## Pm-3m LaCd(100) on Fm-3m MgO(100)
ML-r2SCAN+rVV10 with HSE06 band edges results
remark: this method failed a lab check
electron barrier: 2.1 eV

## P-62m Pd2Si (10-10)/Fm-3m Li3Sb (110) stack
ML-r2SCAN+rVV10 with HSE06 band edges results
remark: this method failed a lab check
electron barrier: 0.7 eV

## Pm-3m FeNi3 (100)/P-4m2 Si3Ge (210) [diamond structure (310)] stack
ML-r2SCAN+rVV10 with HSE06 band edges results
remark: this method failed a lab check
electron barrier: 0.5 eV

## C2/m NbAs2 (20-1)/C2/c PrNbO4 (010) stack, lattice match 3
ML-r2SCAN+rVV10 with HSE06 band edges results
remark: this method failed a lab check; 4f levels left out
electron barrier: 1.3 eV

## P6422 TaSi2 (0001)/R-3 CaSnF6 (11-20) stack, lattice match 3
ML-r2SCAN+rVV10 with HSE06 band edges results
remark: this method failed a lab check
electron barrier: 1.0 eV

## Fm-3m Ir (111)/Fddd RuGa2 (010) stack
ML-r2SCAN+rVV10 with HSE06 band edges results
remark: this method failed a lab check
electron barrier: 0.8 eV

## Im-3m K (100)/Pbcn AlTaO4 (010) stack
ML-r2SCAN+rVV10 with HSE06 band edges results
remark: this method failed a lab check
electron barrier: 0.5 eV

## Im-3m Ir3Ge7 (110)/P63/mmc MoTe2 (0001) stack
ML-r2SCAN+rVV10 with HSE06 band edges results
remark: this method failed a lab check
electron barrier: 0.4 eV